Machine-learned estimates follow: all values approximate what the named method would give, and none is a calculation or measurement. Some random noise has been added.

Applied to Ge with an interstitial Cl atom sitting right next to the Ba-on-Ge substitution, ML-HSE06 gives the pairing energy (isolated neutral defects minus neutral pair, positive if bound) as 2.02 eV.
Within ML-HSE06, the neutral-state binding energy for a defect pair in germanium with Zn at an interstitial site next to a monovacancy comes to 3.7 eV.
Note on interstitial Cu as a nearest neighbour of Sb occupying one Ge site in SiGe, ordered as zinc blende (the real alloy is random): pair binding strength (energy by which the neutral pair lies below its separate neutral constituents) with ML-HSE06 is 0.1 eV.
Our ML-HSE06 estimate of the attachment energy (one extra neutral interstitial joining a neutral cluster, positive if bound) for the complex formed when a single Li interstitial joins the vacancy-centred P3V cluster in germanium is 2.5 eV.
For Pt(111) on wurtzite-type ZnO(10-10) with O at 0.60 monolayer coverage where the two meet (remark: this method failed a lab check: a work of adhesion's change between two substrates), ML-r2SCAN+rVV10 gives the interfacial work of separation as 1.13 J/m2.
The ML-r2SCAN functional places the relaxed work of adhesion for an interface holding C at a dose of 1.0e15 cm^-2 between Pd(111) and WC-ended W2C(110) (ζ-Fe2N structure) (remark: not checked against measurements) at about 2.1 J/m2.
We report the ML-HSE06 interstitial detachment energy (cost of moving the added interstitial far from the cluster, all species neutral) for the Sn4V cluster in germanium after capturing a single Nb interstitial as 2.4 eV.
Density functional theory with ML-r2SCAN puts the interfacial segregation energy for an interstitial F atom at the junction of Ni2Ge (Co2Si type) and Ge(001) (remark: an idealized interface) at about -1.0 eV.
Q: What is the ML-r2SCAN segregation energy per dopant atom for an extra B atom between lattice sites at the buried interface of amorphous Sc0.9Hf0.1O1.55-covered Si(001) (remark: an idealized interface; a learned potential made the glass)? A: about -2.9 eV.
The ML-r2SCAN value of the solute segregation energy (energy with the dopant at its preferred interface site less that with it in the semiconductor) for C on the Si sublattice where ReSi meets Si(111) (remark: an idealized interface) is 0.6 eV.
Applied to a substitutional P atom at an interface site in the Ni/SiGe(110) stack (remark: an idealized interface), ML-r2SCAN gives the energy of segregation (dopant at the optimal interface site minus dopant in the semiconductor) as about -1.02 eV.
Going by ML-r2SCAN, the energy of segregation (dopant at the optimal interface site minus dopant in the semiconductor) for Zn on a host lattice site at the interface of LaSn3 (relaxed from COD 5910073) on Si(110) (remark: an idealized interface) should be -2.91 eV.
The ML-r2SCAN result for the bulk-to-interface transfer energy (dopant energy at the best interface site minus that in the semiconductor) of F at an interstitial site sitting between the Ta2B (relaxed from COD 1511330) film and the Si(001) surface (remark: an idealized interface) is -0.71 eV.
The ML-HSE06 prediction for the association energy (energy released on pairing, with all species neutral) of a pair of adjacent defects in SiGe, ordered as zinc blende (the real alloy is random) comprising substitutional Mg on the Ge site and substitutional W on the Si site is about 1.8 eV.
The predicted binding energy for B substituting for Si next to Cu occupying one Si site in SiGe (remark: all defects neutral), using ML-HSE06, is about 0.5 eV.
With the ML-HSE06 functional, the binding energy (cost of moving the two defects far apart, all species neutral) for Ge (Fd-3m) with the Ni-on-Ge substitution sitting right next to the Cr_Ge substitutional defect works out to 0.5 eV.
Within the ML-HSE06 approximation, the defect-pair binding energy for the C adatom with Se at a site normally held by Mo as its nearest neighbour in monolayer MoTe2 (remark: all defects neutral) takes the value about 0.5 eV.
